These calculated values have been blurred a little, so none is exact.

What does approximate DFT-r2SCAN give for the activation energy for diffusion of V_{Ti}-mediated Ni_{Ti} diffusion in hcp Ti (P6₃/mmc)? about 3.18 eV.
Note that the approximate DFT-r2SCAN activation energy for diffusion for vacancy-mediated vanadium diffusion on the Nb sublattice in bcc Nb (Im-3m) is about 3.6 eV.
Within the approximate DFT-r2SCAN approximation, the activation energy for diffusion for V_{Ti}-mediated Pt_{Ti} diffusion in hcp Ti (P6₃/mmc) takes the value about 2.76 eV.
With approximate DFT-r2SCAN, the activation energy for diffusion for vacancy-mediated vanadium diffusion on the Ta sublattice in bcc Ta (Im-3m) is 4.0 eV.
Question: For V_{Rh}-mediated Al_{Rh} diffusion in fcc Rh (Fm-3m), what is the activation energy for diffusion in approximate DFT-r2SCAN? Answer: about 3.36 eV.
In approximate DFT-r2SCAN, the activation energy for diffusion associated with Re migration by the vacancy mechanism in Cu (Fm-3m, fcc, on Cu's site, paired with a vacancy of Cu) (remark: The lowest form has the vacancy as far from the guest as the definition allows, so they may repel, and be kept together only by the definition) is about 3.13 eV.
The entry for V_{W}-mediated Mg_{W} diffusion in bcc W (Im-3m) records the approximate DFT-r2SCAN activation energy for diffusion as about 5.26 eV.
Turning to V_{Ni}-mediated Ru_{Ni} diffusion in fcc Ni (Fm-3m), the approximate DFT-r2SCAN activation energy for diffusion amounts to 3.39 eV.
We report the approximate DFT-r2SCAN activation energy for diffusion for Au migration by the vacancy mechanism in W (Im-3m, bcc, on W's site, paired with a vacancy of W) as 4.69 eV.
For the activation energy for diffusion for Zr migration by the vacancy mechanism in Ti (P63/mmc, hcp, on Ti's site, paired with a vacancy of Ti), the approximate DFT-r2SCAN value is about 2.77 eV.
